Surrogate-model predictions

When Pt₂Ge(101̄0) (P6̄2m) covered by Cu₃Ge(100) (Pmmn) is calculated with ML-r2SCAN+rVV10, the ideal work of separation (W_sep) is 2.86 J/m2.
When Mo₃Si(110) (Pm3̄n) covered by Zr(101̄0) (P6₃/mmc) is calculated with ML-r2SCAN+rVV10, the ideal work of separation (W_sep) is 4.61 J/m2.